# Properties predicted by machine learning for known or invented materials (not first-principles results)

With an ML model of the study of a defect (r2SCAN+rVV10, against HSE06's band edges), we obtain for an arsenic dopant on a fluorine site in RbCdSF in P6$_3$mc (remark: further charges may be stable) a ΔE$_f$ of the defect at midgap under optimal growth conditions for its formation of 2.63 eV.